Output of a DFT surrogate for possibly hypothetical materials (not first-principles results)

* CdAg₂GeSe₂S₂ (Fmm2, no. 42): ML-r2SCAN hole Frohlich coupling 0.73
* Lu₂YCaGe₂ (Pnma, no. 62): ML-r2SCAN formation energy with spin-orbit coupling -0.70 eV/atom
* CsMnLaSe₃ (Pnma, no. 62): ML-r2SCAN Curie Weiss temperature -264 K
* Ba12CePu6U2Sn3O36 (P3m1): ML-r2SCAN+U magnon bandwidth 18.9 meV
* Mg4Sc3Ge4 (Immm): ML-r2SCAN interband ε2 (2 eV) 20.0
* Ca₃GeO(110) slab (Imma, no. 74), from the bulk band edges: ML-r2SCAN electron affinity 2.06 eV
* AgLaCaSe₃ (Pnma, no. 62): ML-r2SCAN + SOC conduction spin splitting coefficient α 0.0000 eV Å
* Ga₃MnPr (I4mm, no. 107): ML-r2SCAN universal anisotropy index 0.236
* Y₃Si₃Ni₄B₃N₂ (Amm2, no. 38): ML-r2SCAN transverse sound speed 4.23 km/s
* Y₂CBrF (R3m, no. 160): ML-r2SCAN+rVV10 net magnetic moment 0.000 μB/atom
* Mg₂Cu₇Ge₂WO₁₅ (P4/nmm, no. 129): ML-r2SCAN+U Young's modulus 122 GPa
* C₁₂H₁₂N₄O₄Zn (P1̄, no. 2): ML-r2SCAN+rVV10 and r2SCAN total infrared intensity 8793 km/mol